MgNb2MoB4 (P3m1), (10-12) surface by ML-RPBE => H adsorption energy (RPBE) -0.85 eV
Co5Ru (P-62m), (0001) face by an ML model of the study of adsorption in HSE06+D4 (starting from r2SCAN's structures) => energy change on hydrogen adsorption using the HSE06 hybrid functional with Grimme's D4 dispersion -0.82 eV
Sc5Mg4Zn (P4/mmm), (1 0 1) face by an ML model of the study of adsorption in HSE06 (starting from r2SCAN's structures) => HSE06-calculated hydrogen adsorption energy ΔE_H -1.11 eV
FeP (Cmcm), (0 1 0) face by an ML model of the study of adsorption in HSE06 (starting from r2SCAN's structures) => HSE06-calculated hydrogen adsorption energy ΔE_H -0.32 eV